Estimates for ideal, clean interfaces

At the ML-predicted r²SCAN+rVV10 level, P63/mmc Ti(0001) on P6/mmm HfB2(10-11) shows an ideal work of separation (W_sep) of 4.76 J/m².

At the ML-predicted r²SCAN+rVV10 level, cubic Laves phase NdMg2(111) on A15 Nb3Au(111) shows an ideal work of separation (W_sep) of 2.82 J/m².

According to ML-predicted r²SCAN+rVV10, hexagonal Pd2Ge(10-10) on C11b TaNi2(001) has an ideal work of separation (W_sep) of 3.73 J/m².

At the ML-predicted r²SCAN+rVV10 level, Fm-3m Th(100) on Fd-3m ZrMo2(100) shows an ideal work of separation (W_sep) of 3.37 J/m².

According to ML-predicted r²SCAN+rVV10, CrSi2-type NbGe2(10-10) on triclinic HfZrO4(101) [baddeleyite (-101)] (remark: this method failed a lab check: work of separation) has an ideal work of separation (W_sep) of 1.81 J/m².

At the ML-predicted r²SCAN+rVV10 level, B2 HoHg(110) on cubic NaCl(100) (remark: this method failed a lab check: work of separation) shows an ideal work of separation (W_sep) of 0.41 J/m².

At the ML-predicted r²SCAN+rVV10 level, Pm-3m NbIr3(100) on Fm-3m NbN(100) shows an ideal work of separation (W_sep) of 3.87 J/m².

According to ML-predicted r²SCAN+rVV10, Ta(110) on Al-ended V2AlC(0001) (211 MAX structure) (remark: this method has passed no lab check, and failed one on pairs that react) has a separation work of 4 J/m².

At the ML-predicted r²SCAN+rVV10 level, tetragonal Nb4N5(001) on B1 MgO(100) (remark: this method failed a lab check: work of separation) shows an ideal work of separation (W_sep) of 0.76 J/m².

At the ML-predicted r²SCAN+rVV10 level, Be(0001) on RuB2(110) (ruthenium diboride structure) (remark: this method has passed no lab check, and failed one on pairs that react) shows a separation work of 3.89 J/m².

According to ML-predicted r²SCAN+rVV10, P-3m1 PdTe2(0001) on P2/c GdTaO4(010) (remark: this method failed a lab check: work of separation) has an ideal work of separation (W_sep) of 0.34 J/m².

According to ML-predicted r²SCAN+rVV10, tetragonal Ta5Si3(110) on cubic K2SiF6(110) (remark: this method failed a lab check: work of separation) has an ideal work of separation (W_sep) of 0.44 J/m².

According to ML-predicted r²SCAN+rVV10, tetragonal Co2B(101) on antifluorite Na2O(110) (remark: this method failed a lab check: work of separation) has an ideal work of separation (W_sep) of 1.62 J/m².

According to ML-predicted r²SCAN+rVV10, I-4 ZnAl2Se4(001) on P-3m1 Pr2O2Se(01-11) has an ideal work of separation (W_sep) of 0.97 J/m².

At the ML-predicted r²SCAN+rVV10 level, tetragonal TiH2(101) on face-centered cubic Al(111) shows an ideal work of separation (W_sep) of 1.76 J/m².

At the ML-predicted r²SCAN+rVV10 level, Ti(0001) on caesium chloride-structured RuSi(110) (remark: this method has passed no lab check, and failed one on pairs that react) shows a separation work of 4.54 J/m².

According to ML-predicted r²SCAN+rVV10, orthorhombic TiGe2(111) on tetragonal Zr5Te4(110) has an ideal work of separation (W_sep) of 1.08 J/m².

At the ML-predicted r²SCAN+rVV10 level, hexagonal Cr2AlC(0001) on CsCl-type TiTc(111) shows an ideal work of separation (W_sep) of 4.8 J/m².

At the ML-predicted r²SCAN+rVV10 level, orthorhombic SrZrO3(001) on orthorhombic NiFe2O4(100) [spinel (110)] shows an ideal work of separation (W_sep) of 3.02 J/m².

At the ML-predicted r²SCAN+rVV10 level, rhombohedral KLuS2(10-14) on cubic GaP(110) shows an ideal work of separation (W_sep) of 0.64 J/m².

According to ML-predicted r²SCAN+rVV10, cubic Co2MnSi(111) on orthorhombic YSi(111) has an ideal work of separation (W_sep) of 3.55 J/m².

At the ML-predicted r²SCAN+rVV10 level, B2 HoHg(110) on tetragonal Y2BiO2(101) shows an ideal work of separation (W_sep) of 1.74 J/m².

According to ML-predicted r²SCAN+rVV10, cubic HfC(100) on cubic VN(100) has an ideal work of separation (W_sep) of 1.95 J/m².

According to ML-predicted r²SCAN+rVV10, trigonal Co2AlSi2(11-20) on hexagonal Ti(10-10) has an ideal work of separation (W_sep) of 4.24 J/m².

At the ML-predicted r²SCAN+rVV10 level, tetragonal TaTe4(100) on monoclinic Ag2SiS3(001) (remark: this method failed a lab check: work of separation) shows an ideal work of separation (W_sep) of 0.39 J/m².

At the ML-predicted r²SCAN+rVV10 level, I4/mmm Gd2BiO2(101) on Pm-3m ScPt(111) shows an ideal work of separation (W_sep) of 2.03 J/m².

According to ML-predicted r²SCAN+rVV10, CdI2-type PdTe2(0001) on orthorhombic SrGd2O4(100) (remark: this method failed a lab check: work of separation) has an ideal work of separation (W_sep) of 0.47 J/m².

According to ML-predicted r²SCAN+rVV10, cubic ThN(100) on tetragonal CoPt(001) has an ideal work of separation (W_sep) of 3.29 J/m².

At the ML-predicted r²SCAN+rVV10 level, V(110) on Y-terminated aluminium diboride-structured YB2(11−21) (remark: this method has passed no lab check, and failed one on pairs that react) shows a separation work of 2.6 J/m².

At the ML-predicted r²SCAN+rVV10 level, cubic TlBr(110) on hexagonal WS2(0001) shows an ideal work of separation (W_sep) of 0.33 J/m².

At the ML-predicted r²SCAN+rVV10 level, B1 LiF(100) on rhombohedral SnSb2Te4(0001) shows an ideal work of separation (W_sep) of 0.2 J/m².

According to ML-predicted r²SCAN+rVV10, half-Heusler TmNiSb(110) on rhombohedral RbIO3(11-20) has an ideal work of separation (W_sep) of 2.27 J/m².